Compound & Space group & System & Theory & Remark & Result \\
\hline
Pr2Pd3P4 & P-4m2 & - & ML-r2SCAN & - & energy of formation -1.09 eV/atom \\
crystalline VOs on amorphous Al2O3 & - & - & ML-r2SCAN & a learned potential made the glass & unrelaxed work of separation 2.78 J/m² \\
GaAlF6 & R-3 & Se on F's site & ML-HSE06 & further charges may be stable & transition level above valence band (0/-1) 6.10 eV \\
Ca2Bi2Se5 & P-3m1 & Sn_Bi, at the chemical potential limit most favorable to the defect & ML-r2SCAN+rVV10 with HSE06 band edges & further charges may be stable & formation energy with Fermi level in mid gap 0.37 eV \\
Fm-3m LiF(100) on C2/c Ta2O5(100) & - & - & ML-r2SCAN+rVV10 with HSE06 band edges & - & valence offset (film less substrate) -2.07 eV \\
amorphous Si6As3S91 & - & - & ML-r2SCAN+D3 & a learned potential made the glass & formation energy -0.10 eV/atom \\
Nb12IrPt3 & Pmmm & - & ML-r2SCAN & - & plasma frequency 2.55 eV \\
melt-quenched amorphous Ge16W25S59 & - & - & ML-r2SCAN+rVV10 & a learned potential made the glass & Young's modulus 41.3 GPa \\
ScTiN & R-3m & - & ML-r2SCAN & - & estimated band gap 0.00 eV \\
Li2In2Se3S & C2 & neutral In vacancy, In-rich & ML-r2SCAN+rVV10 & - & defect formation energy 4.52 eV \\
melt-quenched amorphous 72.7SiO2-20.3ZrO2-7Al2O3 (mol%) & - & - & ML-r2SCAN & a learned potential made the glass & static dielectric constant 5.94 \\
1L Bi2Te3 contacted by graphite & - & - & ML-r2SCAN+rVV10 & - & unrelaxed work of separation 0.26 J/m² \\
Ba3Bi2WO9 & P-3c1 & neutral V_O, O-rich & ML-r2SCAN & - & defect formation energy 3.76 eV \\
Mg2GaRu6O24 & R-3 & paired O-on-Ru and Ru-on-O antisites, charge: 0 & ML-r2SCAN & - & energy to exchange two nearby atoms 4.31 eV \\
VZn3 on 6H-SiC(000-1) & - & - & ML-r2SCAN with HSE06 band edges & this method failed a lab check & electron barrier 1.46 eV \\
film of SrMg(100) on InGaAs2(100) [zincblende (110)] & - & - & ML-r2SCAN+rVV10 & this method failed a lab check & work of separation 1.65 J/m² \\
Sr3Al3NbTi2O14 & P321 & La_Sr & ML-HSE06 & further charges may be stable & transition level above valence band (0/-1) 4.83 eV \\
SrF2(111)/InGaZnO4(11-20) stack & - & - & ML-r2SCAN+rVV10 with HSE06 band edges & - & valence offset (film less substrate) -2.98 eV \\
SrTe3O8 & P42/m & - & ML-r2SCAN0 & - & static permittivity 19.8 \\
melt-quenched amorphous P27Se64Te9 & - & - & ML-r2SCAN with HSE06's shift & a learned potential made the glass; this method failed a lab check & estimated Tauc gap 1.39 eV \\
OCu6Zn5 & Cmmm & - & ML-r2SCAN & - & energy of formation -0.24 eV/atom \\
PtSn3O3(O2) & Pc & (010) facet & ML-r2SCAN+rVV10 & - & surface energy 1.02 J/m2 \\
AlxGa1−xP (x = 0.6875)/In0.375Al0.5Ga0.125As0.875P0.125 heterojunction (substrate: GaAs(001)) & - & - & ML-HSE06 + spin-orbit coupling & this method failed a lab check & hole barrier from the first layer into the second -0.51 eV \\
SrHf(BO3)2 & R-3 & - & ML-r2SCAN & - & static permittivity 11.0 \\